{"compound": "In₂TiSe₅", "space_group": "Pnma", "method": "ML-r2SCAN+rVV10", "formation energy [eV/atom]": -0.85}
{"compound": "Ti3W2C3N2", "space_group": "P63/mmc", "method": "ML-r2SCAN meta-GGA", "estimated band gap [eV]": 0.00}